Estimates from a network trained on simulations for real and hypothetical materials

ML-r2SCAN+rVV10 run on Tl₂SeSO₈F₂(01-12) surface in R-3 finished: ionization potential = 8.10 eV
ML-r2SCAN+rVV10 run on GeSi₈C₉(10-10) surface in P31m finished: ionization potential = 5.39 eV
ML-r2SCAN+rVV10 run on YHgO₂Br(100) surface in P2₁/m finished: ionization potential = 7.16 eV
ML-r2SCAN+rVV10 run on Cs₂SrP₂O₆(01-12) surface in R-3m finished: ionization potential = 4.36 eV
ML-r2SCAN+rVV10 run on VO(TaO₄) in Pnma, (101) surface finished: ionization potential = 8.28 eV
ML-DFT-r2SCAN run on KPbLaGe3O9 in P-1, (010) surface finished: ionization potential = 5.91 eV
ML-DFT-r2SCAN run on BeZrBr₆(010) surface in Cm finished: ionization potential = 7.43 eV
ML-DFT-r2SCAN run on NbON (niobium(V) oxynitride) in P2₁/c, (11-1) surface finished: ionization potential = 6.55 eV
ML-DFT-r2SCAN run on La₆WO₁₂(10-14) surface in R-3 finished: ionization potential = 5.06 eV
ML-DFT-r2SCAN run on LaNbO₄ (lanthanum orthoniobate) in P4/nbm, (100) surface finished: ionization potential = 7.09 eV
ML-r2SCAN+U+rVV10 run on TbMn₂O₅(130) surface in Pbam (remark: 4f levels left out) finished: ionization potential = 5.48 eV
ML-r2SCAN+U run on NaAlF₆(101) surface in R-3 finished: ionization potential = 10.02 eV
ML-DFT-r2SCAN run on CsRa(BF₄)₃(31-42) surface in R-3 finished: ionization potential = 9.28 eV
ML-DFT-r2SCAN run on LiVO₂(10-14) surface in R-3m finished: ionization potential = 2.97 eV
ML-r2SCAN+rVV10 run on CsTlBr3 in R-3, (0001) surface finished: ionization potential = 5.80 eV
ML-r2SCAN+U run on Ba2AuSbO6 in Fm-3m, (311) surface finished: ionization potential = 5.12 eV